Machine-learning estimates, not calculations

[surrogate r2SCAN+rVV10] HfTe2(0001) deposited on NbP(001): work of separation W_sep = 1.83 J/m²
[surrogate r2SCAN+rVV10] MgAl2O4(100) deposited on CoAl2O4(100): work of separation W_sep = 6.08 J/m²
[surrogate r2SCAN+rVV10] Pd(001) on Na2O(111) (antifluorite structure) (remark: this method failed a lab check: a work of adhesion's change between two substrates): work of separation W_sep = 0.75 J/m²
[surrogate r2SCAN+rVV10] NaF(100) deposited on SrCO3(101): work of separation W_sep = 0.33 J/m²
[surrogate r2SCAN+rVV10] Hf(10-10) deposited on SrPd5(11-21): work of separation W_sep = 4.26 J/m²
[surrogate r2SCAN+rVV10] RhSi(110)–Cu(001) interface (remark: this method has passed no lab check, and failed one on pairs that react): work of separation W_sep = 2.94 J/m²
[surrogate r2SCAN+rVV10] PrHg(110) deposited on K2SO4(001) (remark: this method failed a lab check: work of separation): work of separation W_sep = 0.46 J/m²
[surrogate r2SCAN+rVV10] DyH2(111) deposited on RuAs2(001) (remark: this method failed a lab check: work of separation): work of separation W_sep = 2.35 J/m²
[surrogate r2SCAN+rVV10] Al-terminated Ti3AlC2(0001)–Al(001) interface (remark: this method has passed no lab check, and failed one on pairs that react): work of separation W_sep = 2.26 J/m²
[surrogate r2SCAN+rVV10] ScAl3(100) deposited on SrNbO3(010): work of separation W_sep = 2.26 J/m²
[surrogate r2SCAN+rVV10] Nb3Sn(110) deposited on Sc3InN(110): work of separation W_sep = 2.99 J/m²
[surrogate r2SCAN+rVV10] Pm-3m CuAu3(111) on P6/mmm LaGa2(0001): work of separation W_sep = 2.72 J/m²
[surrogate r2SCAN+rVV10] Ni2B(112)–Mo(110) interface (remark: this method has passed no lab check, and failed one on pairs that react): work of separation W_sep = 4.94 J/m²
[surrogate r2SCAN+rVV10] AcH2(111) deposited on Rb2PbCl6(110) (remark: this method failed a lab check: work of separation): work of separation W_sep = 2.7 J/m²
[surrogate r2SCAN+rVV10] Ru(10-10) deposited on NbP(101): work of separation W_sep = 4.49 J/m²
[surrogate r2SCAN+rVV10] Ti4O5(100) deposited on AgBr(100) (remark: this method failed a lab check: work of separation): work of separation W_sep = 1.51 J/m²